Machine-learning estimates, not calculations

C2/m Ga4GeO8(001) on I-42d AgAlTe2(110) by ML-predicted r²SCAN+rVV10 => work of separation per unit area 0.9 J m-2
Pd3Sn (111) [Pm-3m] on a NbRh3 (111) [Pm-3m] substrate by ML-predicted r²SCAN+rVV10 => work of separation per unit area 4.2 J m-2
CuSe2 (010) [Pnnm] on a V3Sb (100) [Pm-3n] substrate by ML-predicted r²SCAN+rVV10 => work of separation per unit area 2.8 J m-2
TiC (100) [Fm-3m] on a La (100) [Fm-3m] substrate by ML-predicted r²SCAN+rVV10 => work of separation per unit area 2.2 J m-2
Ru2Si (100) [Pnma] on a LuTaO4 (11-1) [P2/c] substrate by ML-predicted r²SCAN+rVV10 (remark: this method failed a lab check: work of separation) => work of separation per unit area 1.4 J m-2
Cmcm NiB(010) on R-3 Ba2BiSbO6(11-20) by ML-predicted r²SCAN+rVV10 (remark: this method failed a lab check: work of separation) => work of separation per unit area 1.2 J m-2
In (101) [I4/mmm] on an AlSb (111)B [F-43m] substrate by ML-predicted r²SCAN+rVV10 (remark: this method failed a lab check: work of separation) => work of separation per unit area 0.9 J m-2
Cmcm CaSO4(010) on F-43m LiZnN(100) by ML-predicted r²SCAN+rVV10 => work of separation per unit area 0.5 J m-2